Estimated by a model fitted to DFT

Task: estimate the ML-estimated HSE06 result for the N interstitial with interstitial H as its nearest neighbour in zinc-blende GaSb.
Answer: binding energy (positive if they attract) (Fermi level at the conduction band's bottom) 0.79 eV

Task: estimate the ML-predicted HSE06 result for the nearest-neighbour pair of one I atom in place of a host C atom and a single H interstitial in cubic diamond (C).
Answer: binding energy of the pair in charge state -1 1.63 eV

Task: estimate the ML-HSE06 result for an extra Li atom between lattice sites in the first coordination shell of Mg occupying one Ga site in InGaZnO4 in P2/m (an ordered alloy).
Answer: binding energy at E_F = mid-gap 0.49 eV

Q: What does ML-HSE06 give for Ba on Al's site next to Hf on Al's site in rhombohedral LaAlO3?
A: The binding energy (positive if they attract) (Ba_Al(+2) + Hf_Al(+1) → Ba_Al–Hf_Al(+3)) is -0.14 eV.

Q: What does surrogate HSE06 give for the Mo_Zn-Sn_Zn complex in wurtzite ZnO?
A: The binding energy, neutral complex from neutral partners is 0.23 eV.

Task: estimate the ML-predicted HSE06 result for interstitial F next to interstitial Fe in silicon.
Answer: charge-neutral pair binding energy 1.26 eV

Task: estimate the estimated HSE06 result for the Cl_i-Na_i pair in corundum (Al2O3).
Answer: neutral binding energy 4.33 eV

Task: estimate the estimated HSE06 result for a complex of one Zr atom in place of a host Al atom and Se occupying one N site at nearest-neighbour separation in wurtzite AlN in P63mc.
Answer: energy released by the reaction Se_N(+1) + Zr_Al(-1) → Se_N–Zr_Al(0) 1.36 eV